| Formula | Space group | Method | ε2^inter(5 eV) |
|---|---|---|---|
| WBe₅ | F4̄3m | ML-r2SCAN | 9.6 |
| CaTi2Al20 | Fd-3m | ML-r2SCAN | 6.26 |
| ditantalum silicide | I4/mmm | ML-r2SCAN | 10.8 |
| SrCoIn₄Al | I4̄3m | ML-r2SCAN | 4.53 |
| YSc₅Te₈SeO₅ | P4/mmm | ML-r2SCAN | 6.32 |
| YMnFeGa | Pmmm | ML-r2SCAN | 7.36 |
| HfCuBi | Fdd2 | ML-r2SCAN+rVV10 | 11.2 |
| La₄BiO₂ | Cmcm | ML-r2SCAN | 6.43 |
| IrGaSn | F4̄3m | ML-r2SCAN | 7.55 |
| Ca4HfAg5 | P4/mmm | ML-r2SCAN | 3.79 |
| CaAgIn6 | P4/mmm | ML-r2SCAN | 2.64 |
| ScZr₂Sb₂ | P4/mbm | ML-r2SCAN | 10.8 |